Properties predicted by machine learning for known or invented materials.

ML-r2SCAN+rVV10 run on K11Cd2As5 (space group Cmm2) finished: density of states effective mass of holes = 6.9 m_e
ML-r2SCAN+rVV10 run on Si15H13NO2 (space group P-1) finished: density of states effective mass of holes = 3.27 m_e
ML-r2SCAN+rVV10 run on K2AcPuS4 (space group P2/m) finished: density of states effective mass of holes = 3.60 m_e
ML-r2SCAN+U run on Zr2VO5 (space group C2) finished: density of states effective mass of holes = 17.0 m_e